Estimated by a model fitted to DFT

BaSe(100) deposited on MgAl<sub>2</sub>Se<sub>4</sub>(0001); ML-r²SCAN+rVV10; work of separation (WoS): 0.27 J m⁻²
P21/m Nb2Se3(10-1) on Imma SiB3(010); ML-r²SCAN+rVV10 (remark: this method failed a lab check: work of separation); work of separation (WoS): 0.94 J m⁻²
Pm-3m YZn(100) on P63/mmc Dy(10-10); ML-r²SCAN+rVV10; work of separation (WoS): 2.39 J m⁻²
Cu<sub>2</sub>CdSnTe<sub>4</sub>(103) deposited on NaCl(100); ML-r²SCAN+rVV10; work of separation (WoS): 0.17 J m⁻²
Mg(10-10) deposited on TiTc(100); ML-r²SCAN+rVV10; work of separation (WoS): 3.16 J m⁻²
SrSe(100) deposited on Sr<sub>2</sub>Ge(100); ML-r²SCAN+rVV10; work of separation (WoS): 0.66 J m⁻²
I41/amd Mg2NF(001) on Fm-3m NaBr(100); ML-r²SCAN+rVV10; work of separation (WoS): 0.63 J m⁻²
CoAl(110)/Ta-terminated TaN(0001) (tungsten carbide type) interface; ML-r²SCAN+rVV10 (remark: this method has passed no lab check, and failed one on pairs that react); interfacial cleavage energy: 5.15 J m⁻²
V<sub>3</sub>Si(100) deposited on Bi(01-12); ML-r²SCAN+rVV10; work of separation (WoS): 2.26 J m⁻²
TbHg(110) deposited on Cu(100); ML-r²SCAN+rVV10; work of separation (WoS): 2.67 J m⁻²
In(001) deposited on CoPt(101); ML-r²SCAN+rVV10; work of separation (WoS): 2.41 J m⁻²
Li<sub>2</sub>PdO<sub>2</sub>(011) deposited on MnF<sub>2</sub>(101); ML-r²SCAN+rVV10; work of separation (WoS): 0.87 J m⁻²
C2/m TaSb2(20-1) on Pm-3m NiAl(110); ML-r²SCAN+rVV10; work of separation (WoS): 1.63 J m⁻²
Ti<sub>3</sub>Al(20-21) deposited on Mo<sub>2</sub>B(101); ML-r²SCAN+rVV10; work of separation (WoS): 4.85 J m⁻²
I4/mcm Co2B(110) on Fm-3m SrF2(111); ML-r²SCAN+rVV10 (remark: this method failed a lab check: work of separation); work of separation (WoS): 1.19 J m⁻²
In(101)/MoN-terminated δ-MoN-type MoN(11−20) interface; ML-r²SCAN+rVV10 (remark: this method has passed no lab check, and failed one on pairs that react); interfacial cleavage energy: 2.03 J m⁻²
LaBO<sub>3</sub>(011) deposited on Xe(111); ML-r²SCAN+rVV10; work of separation (WoS): 0.22 J m⁻²
Ca<sub>2</sub>SiO<sub>4</sub>(110) deposited on hexagonal GaN(10-10); ML-r²SCAN+rVV10; work of separation (WoS): 1.05 J m⁻²
CdTe(100) deposited on KTaO<sub>3</sub>(100); ML-r²SCAN+rVV10; work of separation (WoS): 0.36 J m⁻²
LaSn<sub>3</sub>(110) deposited on ZnF<sub>2</sub>(110); ML-r²SCAN+rVV10 (remark: this method failed a lab check: work of separation); work of separation (WoS): 1.27 J m⁻²
Cu<sub>3</sub>Au(100) deposited on Zr<sub>2</sub>Ni(110); ML-r²SCAN+rVV10; work of separation (WoS): 3.59 J m⁻²
Ti(10-10) deposited on HoTl(111); ML-r²SCAN+rVV10; work of separation (WoS): 2.94 J m⁻²
Sr<sub>3</sub>Sn<sub>2</sub>O<sub>7</sub>(100) deposited on InGaN<sub>2</sub>(100) [wurtzite (11-20)]; ML-r²SCAN+rVV10; work of separation (WoS): 2.15 J m⁻²
NiSb(10-11) deposited on ZnCr<sub>2</sub>O<sub>4</sub>(100); ML-r²SCAN+rVV10 (remark: this method failed a lab check: work of separation); work of separation (WoS): 1.72 J m⁻²
Mo<sub>2</sub>C(101) deposited on SrGa<sub>2</sub>Te<sub>4</sub>(010); ML-r²SCAN+rVV10 (remark: this method failed a lab check: work of separation); work of separation (WoS): 1.58 J m⁻²
Y<sub>3</sub>Ge<sub>4</sub>(001) deposited on IrF<sub>3</sub>(01-12); ML-r²SCAN+rVV10 (remark: this method failed a lab check: work of separation); work of separation (WoS): 2.48 J m⁻²
YbPd(110) deposited on Ta<sub>4</sub>N<sub>5</sub>(001); ML-r²SCAN+rVV10; work of separation (WoS): 2.03 J m⁻²
Cr<sub>3</sub>C<sub>2</sub>(101) deposited on SnSb<sub>2</sub>Te<sub>4</sub>(0001); ML-r²SCAN+rVV10 (remark: this method failed a lab check: work of separation); work of separation (WoS): 1.71 J m⁻²
Mo(110)/valentinite-type Sb<sub>2</sub>O<sub>3</sub>(100) interface; ML-r²SCAN+rVV10 (remark: this method failed a lab check: a work of adhesion's change between two substrates); interfacial cleavage energy: 0.87 J m⁻²
HfIr<sub>3</sub>(100) deposited on Ni<sub>3</sub>Si(100); ML-r²SCAN+rVV10; work of separation (WoS): 5.46 J m⁻²
PtGe<sub>2</sub>(110) deposited on V<sub>3</sub>B<sub>2</sub>(201); ML-r²SCAN+rVV10; work of separation (WoS): 3.11 J m⁻²
TiC(100) deposited on LaOBr(001); ML-r²SCAN+rVV10 (remark: this method failed a lab check: work of separation); work of separation (WoS): 0.38 J m⁻²